ML-r2SCAN+rVV10 predicts that Y$_2$NBr$_3$ in C2/m has a m$_e$* of 1.20 m_0.

ML-HSE06 + spin-orbit coupling predicts that the Zn$_x$Cd$_{1-x}$Se (x = 0.375)/ZnSe heterojunction grown on In$_{0.75}$Al$_{0.25}$P(001) (remark: this method failed a lab check) has a conduction-band offset (second layer minus the first layer) of 0.56 eV.

ML-PBEsol predicts that SrCu$_2$AlSe$_4$ in P4/mmm has a formation enthalpy of -0.77 eV atom⁻¹.

ML-r2SCAN+rVV10 gives amorphous Ge$_{10}$Sb$_7$Te$_{36}$Se$_{47}$ (remark: a learned potential made the glass) an E-modulus of 17.0 GPa.